Machine-learning estimates, not calculations

## zinc-blende GaAs in F-43m, F on As's site next to Si on Ga's site
ML-predicted HSE06 results
remark: shallow levels aren't counted
(3+/+) CTL above the VBM: 0.33 eV

## 4H-carborundum in P63mc, Se–P defect pair (Se_{Si}–P_{C})
ML-predicted HSE06 results
remark: shallow levels aren't counted
(2+/+) CTL above the VBM: 1.28 eV

## ferroelectric orthorhombic hafnium(IV) oxide, In–Al defect pair (In_{Hf}–Al_{Hf})
estimated HSE06 results
remark: shallow levels aren't counted
(0/2-) CTL above the VBM: 1.44 eV

## β-gallium sesquioxide, Mo–Be defect pair (Mo_{Ga}–Be_{Ga})
ML-HSE06 results
pair binding energy ((Be_{Ga}-Mo_{Ga})× from Be_{Ga}′ + Mo_{Ga}•, positive = bound): 0.55 eV

## alpha-Al2O3 in R-3c, As on Al's site next to Ca on Al's site
ML-HSE06 results
remark: shallow levels aren't counted
(2+/+) CTL below the CBM: 7.78 eV

## Si (elemental silicon), N–H defect pair (N_{i}–H_{Si})
ML-predicted HSE06 results
pair binding energy ((H_{Si}-N_{i})× from H_{Si}′ + N_{i}•, positive = bound): 2.1 eV

## baddeleyite (zirconium(IV) oxide), Te–C defect pair (Te_{O}–C_{Zr})
ML-estimated HSE06 results
remark: shallow levels aren't counted
(2-/4-) CTL above the VBM: 4.78 eV

## anatase titanium(IV) oxide in I41/amd, interstitial vanadium atom complexed with an interstitial N atom
ML-predicted HSE06 results
remark: shallow levels aren't counted
(6+/5+) CTL above the VBM: 1.3 eV

## quartz (silicon(IV) oxide) in P3221, Fe–vacancy defect pair (Fe_{i}–V_{O})
estimated HSE06 results
remark: shallow levels aren't counted
(-/2-) CTL above the VBM: 7.78 eV

## ZnO (zinc monoxide), N–K defect pair (N_{i}–K_{i})
surrogate HSE06 results
remark: shallow levels aren't counted
(+/0) CTL above the VBM: 1.14 eV

## rutile GeO2 in P42/mnm, Si on Ge's site next to interstitial vanadium (V, which isn't a vacancy)
surrogate HSE06 results
pair binding energy ((Si_{Ge}-vanadium_{i})••• from Si_{Ge}× + vanadium_{i}•••, positive = bound): 0.31 eV

## rhombohedral LaAlO3 in R-3c, Ga on Al's site next to Hf on Al's site
ML-HSE06 results
pair binding energy (EF = Ev + Eg/2, positive = bound): 0.08 eV

## C in Fd-3m, Sc on C's site next to Si on C's site
ML-predicted HSE06 results
pair binding energy ((Sc_{C}-Si_{C})′ from Sc_{C}′ + Si_{C}×, positive = bound): -2.26 eV

## cubic diindium trioxide, Ti–N defect pair (Ti_{In}–N_{O})
ML-predicted HSE06 results
pair binding energy ((N_{O}-Ti_{In})••••• from N_{O}•••• + Ti_{In}•, positive = bound): -1.03 eV

## InGaZnO4 (indium gallium zinc oxide) in P2/m, Hf–Fe defect pair (Hf_{In}–Fe_{Ga}), an ordered alloy
estimated HSE06 results
remark: shallow levels aren't counted
(2+/+) CTL above the VBM: 0.12 eV

## rutile tin(IV) oxide, interstitial Si diffusion, q = +2
ML-HSE06 results
migration barrier: 1.16 eV